{"formula": "monoclinic C2SbTe", "sg": "P2/c", "xc": "ML-r2SCAN meta-GGA", "stiffness coefficient c33 [GPa]": 42}
{"formula": "monoclinic PdBaS3", "sg": "C2/c", "case": "temperature: 300 K", "xc": "ML-r2SCAN+rVV10", "4ph percentage of the scattering rate of heat-carrying modes": 9.3}
{"formula": "tetragonal Ru2PdRh", "sg": "P4/mmm", "xc": "ML-r2SCAN meta-GGA", "rms band velocity at the Fermi level [×10⁵ m/s]": 5.40}
{"formula": "Mg2SiO4", "sg": "I-42d", "xc": "ML-r2SCAN shifted to the HSE06 gap", "real refractive index (589 nm)": 1.58}
{"formula": "monoclinic SnCdAg2TeSe3", "sg": "Cm", "xc": "ML-r2SCAN+rVV10 and r2SCAN", "polaron-renormalised hole mass [m_e]": 0.43}
{"formula": "monoclinic Hg3Cu2Tl2MgRb4F18", "sg": "P21/c", "xc": "ML-r2SCAN meta-GGA", "separation of the two highest valence bands in the VBM spin channel [eV]": 0.005}
{"formula": "Sr2GeBiP", "sg": "Cmc21", "xc": "ML-r2SCAN+rVV10", "stiffness coefficient c13 [GPa]": 23}
{"formula": "orthorhombic PuOBr2", "sg": "Immm", "xc": "ML-r2SCAN+rVV10 shifted to the HSE06 gap", "birefringence (λ = 589 nm)": 0.79}